Calculated results with some random noise added

According to approximate DFT-HSE06, the W–Zr complex (WHf–ZrHf) in baddeleyite-type HfO2 has a binding energy of the complex (W_Hf′ + Zr_Hf^{×} -> (W_Hf-Zr_Hf)′, isolated defects minus complex) of -0.61 eV. At the approximate DFT-HSE06 level, the C–vacancy complex (CAl–VO) in alpha-Al2O3 (R-3c, #167) (remark: C_Al–v_O(-4) can rearrange into a lower defect; C_Al–v_O(-4) may not be converged; C_Al–v_O can rearrange into a lower defect; the host may rearrange around C_Al–v_O(-4); the host may rearrange around C_Al(-3)) shows a binding energy of the complex (C_Al′′′ + V_O′ -> (C_Al-V_O)′′′′, isolated defects minus complex) of 2.22 eV. According to approximate DFT-HSE06, Y on Ca's site next to Y on Ca's site in CaF2 (Fm-3m) (remark: the host may rearrange around Y_Ca–Y_Ca(0)) has a (2+/0) level relative to the valence band maximum of 8.21 eV. At the approximate DFT-HSE06 level, the Y–vacancy complex (YAl–VN) in AlN shows a (0/−) level relative to the valence band maximum of 4 eV. At the approximate DFT-r2SCAN level, V_Zr-mediated Nb_Zr diffusion in ZrO2 (P21/c, #14) (monoclinic, q = -3) shows a [0 0 1] migration barrier of 3.58 eV. At the approximate DFT-HSE06 level, Ti on Hf's site next to Y on Hf's site in HfZrO4 (Pc) (an ordered alloy) shows a (0/−) level relative to the valence band maximum of 0.7 eV. At the approximate DFT-HSE06 level, Al on Y's site next to Ca on Y's site in cubic Y2O3 (Ia-3) shows a binding energy of the complex (neutral pair from neutral constituents, isolated defects minus complex) of 0.77 eV. According to approximate DFT-HSE06, O on P's site next to Si on In's site in zinc-blende InP (F-43m) has a binding energy of the complex (neutral pair from neutral constituents, isolated defects minus complex) of 1.45 eV. At the approximate DFT-HSE06 level, the Y–Y complex (YTi–YTi) in anatase TiO2 shows a (−/2−) level relative to the valence band maximum of 1.37 eV. According to approximate DFT-r2SCAN, V_Ta-mediated Pd_Ta diffusion in TaN (P-6m2, #187) (WC-type) has a migration energy barrier E_m parallel to the (0 0 1) plane of 2.91 eV. According to approximate DFT-r2SCAN, V_Ni-mediated Zn_Ni diffusion in Ni has a barrier to long-range migration in three dimensions of 1.22 eV. According to approximate DFT-HSE06, the Si–Sn complex (SiC–SnC) in cubic diamond (C) has a (+/0) level relative to the valence band maximum of 1.46 eV. According to approximate DFT-HSE06, the F–F complex (F_C–F_i) in 4H-SiC has a binding energy of the complex (neutral pair from neutral constituents, isolated defects minus complex) of 4.68 eV. According to approximate DFT-HSE06, the N–Zn complex (N_O–Zn_i) in ZnO has a binding energy of the complex (N_O^{×} + Zn_i^{••} -> (N_O-Zn_i)^{••}, isolated defects minus complex) of 0.13 eV. According to approximate DFT-HSE06, the B–B complex (BN–BN) in h-BN (P63/mmc, #194) has a binding energy of the complex (neutral pair from neutral constituents, isolated defects minus complex) of 3.14 eV. According to approximate DFT-HSE06, Si on In's site next to interstitial O in bixbyite In2O3 (Ia-3) has a binding energy of the complex (Si_In^{•} + O_i^{•} -> (Si_In-O_i)^{••}, isolated defects minus complex) of 0.63 eV.